Estimates from a network trained on simulations (not simulated directly)

[ML-r²SCAN] Mn4GeN4 (101) (P21/c): ionization energy = 4.13 eV
[ML-GGA-PBEsol] Ba6Gd2Ga3Si2N4O10 (112) (P-1): ionization energy = 2.52 eV
[ML-r²SCAN] Mg2ScCl5 (100) (P4/nmm): ionization energy = 4.10 eV
[ML-r²SCAN+rVV10] CsHgCl3 (P32), (20-21) surface: ionization energy = 6.77 eV